According to ML-r²SCAN+rVV10 with HSE06 band edges, a Br$_{\mathrm{S}}$ center in Zn$_{4}$(P$_{2}$S$_{6}$)$_{3}$ in C2/m (remark: further charges may be stable) has a (0/1−) thermodynamic transition level above the valence band edge of 1.71 eV.
According to ML-r²SCAN+rVV10, a dilute H impurity in Sb in R$\bar{3}$m has a dissolution energy from the elemental solute of 1.03 eV.
According to ML-r²SCAN with HSE06's shift, amorphous Au60Co40 oxynitride with 52% N (remark: a learned potential made the glass; this method failed a lab check) has a predicted band gap energy by the Tauc method of 2.40 eV.
At the ML-r²SCAN+U level, InGaMo$_{2}$O$_{8}$ in I$\bar{4}$2d shows an electron band mass of 3.5 m_0.
According to ML-DFT-r2SCAN, the (001) surface of Sr$_{4}$P$_{7}$Br$_{2}$N$_{7}$ in I222 has a surface energy σ of 0.56 J/m2.
At the ML-r²SCAN+rVV10 level, the (10$\bar{1}$0) surface of Cu$_{2}$Rh in P$\bar{3}$m1 shows a surface energy σ of 2.32 J/m2.
At the ML-r²SCAN+rVV10 with HSE06 band edges level, a Sb$_{2}$S$_{3}$(100) (Pnma)/BaSnO$_{3}$(110) (Pm$\bar{3}$m) junction shows a hole barrier from the film into the substrate of 1.95 eV.
According to ML-DFT-r2SCAN, Nb$_{2}$InCu$_{3}$C$_{25}$ in Amm2 has a ρ(300 K) of 16.2 micro-ohm cm.
At the ML-DFT-r2SCAN level, paired B-on-Fe and Fe-on-B antisites in Fe$_{3}$B in Pnma (charge: 0) shows an antisite pair formation energy (nearby sites) of 2.58 eV.
According to ML-DFT-r2SCAN, Ni3As16P8Pd9 in P-4b2 has a predicted band-gap energy of 0.00 eV.
At the ML-r²SCAN+rVV10 with HSE06 band edges level, the Pt(111)/BaO-terminated BaZrO$_{3}$(001) interface shows a Schottky barrier Φ$_{n}$ of 2.58 eV.
According to ML-r²SCAN with HSE06 band edges, V vacancy in Ni4V2O9 in P21 (in the growth that favours it most) (remark: further charges may be stable) has a defect formation enthalpy with the Fermi energy at midgap of 5.10 eV.